Within ML-r²SCAN, the (10-12) Gd3Ga3Al2SnO14 surface in No. 150 is found to have a surface energy of 1.39 J/m².